AlInZrCa (P4mm); ML-DFT-r2SCAN; plasma frequency: 3.4 eV
Y₄TmS₆ (Cmcm); ML-r2SCAN+rVV10; formation energy: -2.4 eV per atom
Ag24Sb7PS32 (Cm), (010) surface, from the bulk band edges; ML-r2SCAN+rVV10; ionization potential: 5.8 eV
MoLaS₃ (Pnma), (001) slab; ML-r2SCAN+rVV10; surface energy: 1.1 J/m²
Sr₂BaSiO₅ (I4/mcm); ML-DFT-r2SCAN; static dielectric constant: 18
amorphous Hf54Lu46 oxynitride with 39% N; ML-DFT-r2SCAN (remark: a learned potential made the glass); static dielectric constant: 21
crystalline Pb₃Si on an a-Al₂O₃ substrate; ML-DFT-r2SCAN (remark: a learned potential made the glass; this method failed a lab check); effective work function: 4.1 eV
ScRh/GaN(10-10) Schottky contact; ML-DFT-r2SCAN; interface energy: 0.4 J/m²
In (I4/mmm), dilute Mo solute; ML-DFT-r2SCAN; heat of solution from its element: 2.1 eV
Tl3Al5O12 (Pnnm); ML-r2SCANh; formation energy: -2.3 eV per atom
WZn₂CuO₆ (P2₁/c); ML-DFT-r2SCAN; hole mass: 6 m_e
Sb(01-12)–monolayer SnS₂ interface; ML-r2SCAN+rVV10; unrelaxed work of separation: 0.3 J/m²
zinc titanium nitride (P3m1), substitutional aluminum on the titanium site; ML-r2SCAN with HSE06 band edges (remark: further charges may be stable); transition level above valence band (0/-1): 0.0 eV
GaAlSc₁₆Se₃S₃O₈ (Fm-3m); ML-DFT-HSE06; estimated band gap: 0.0 eV
Mg₄HfP₄ (P-3m1), (0001) slab; ML-r2SCAN+rVV10; work function: 3.4 eV
zirconium trisulfide (P2₁/m), substitutional sodium on the sulfur site, at the chemical potential limit most favorable to the defect; ML-r2SCAN+rVV10 with HSE06 band edges (remark: further charges may be stable); formation energy with Fermi level in mid gap: 1.3 eV